Estimates for ideal, clean interfaces

AlGaAs2(100) (P-4m2) [zincblende (110)]/LaFeO3(100) (Pnma) interface / ML-r2SCAN+rVV10 / ideal work of separation (W_sep) 2 J m⁻²
Ba2In2O5(100) (Ima2)/KMgF3(100) (Pm-3m) interface / ML-r2SCAN+rVV10 / ideal work of separation (W_sep) 0.9 J m⁻²
Sn(100) (I41/amd)/Ti2O(0001) (P-3m1) interface / ML-r2SCAN+rVV10 / ideal work of separation (W_sep) 3 J m⁻²
P4/nmm HfSiS(001) on P63mc InN(10-10) / ML-r2SCAN+rVV10 (remark: this method failed a lab check: work of separation) / ideal work of separation (W_sep) 0.7 J m⁻²